Zr5In3 [No. 65] by ML-PBEsol with spin–orbit coupling => room-temperature resistivity 67 micro-ohm cm
Ti4NiZn [No. 123] by ML-DFT-PBEsol => room-temperature resistivity 42.1 micro-ohm cm
CaW2 [No. 147] by ML-DFT-r2SCAN => room-temperature resistivity 37.2 micro-ohm cm
Ta5S8 [P63/mmc] by ML-DFT-r2SCAN => room-temperature resistivity 174 micro-ohm cm
Y3Sc4Sn3C2 [No. 65] by ML-DFT-r2SCAN => room-temperature resistivity 60 micro-ohm cm
Y5Ta2Si2Mo2C3 [No. 111] by ML-DFT-r2SCAN => room-temperature resistivity 67 micro-ohm cm
Mn2Ga2Pt [No. 164] by ML-DFT-PBEsol => room-temperature resistivity 23.9 micro-ohm cm
Zr6Re6AlSi5 [No. 174] by ML-DFT-r2SCAN => room-temperature resistivity 85 micro-ohm cm
TaNbPb [No. 129] by ML-DFT-r2SCAN => room-temperature resistivity 39.5 micro-ohm cm
half-Heusler ZrNiBi by ML-DFT-r2SCAN => room-temperature resistivity 54 micro-ohm cm
HfNbO2 [No. 166] by ML-PBEsol with spin–orbit coupling => room-temperature resistivity 21.1 micro-ohm cm
Sc2InN [P63/mmc] by ML-PBEsol with spin–orbit coupling => room-temperature resistivity 20.6 micro-ohm cm
TiZr4C5 [I4/mmm] by ML-PBEsol with spin–orbit coupling => room-temperature resistivity 18.6 micro-ohm cm
HoBeGe [No. 194] by ML-DFT-r2SCAN => room-temperature resistivity 19.8 micro-ohm cm
Hf2CuTc3N2 [No. 109] by ML-DFT-r2SCAN => room-temperature resistivity 38.1 micro-ohm cm
VBeSi [P63/mmc] by ML-DFT-r2SCAN => room-temperature resistivity 19.1 micro-ohm cm